Estimates, from a fitted model

Columns: ML-estimated formation enthalpy [eV/atom]; ML-estimated Debye temperature θ_D [K]; ML-estimated thermal conductivity [W/(m K)]; ML-estimated highest optical phonon frequency [wavenumbers]; ML-estimated incompressibility [GPa]
Ba$_{2}$SrFe$_{4}$Se$_{9}$ -1.09 198 1.14 280 32.0
La3Lu2Ni19 -0.31 329 20.9 285 135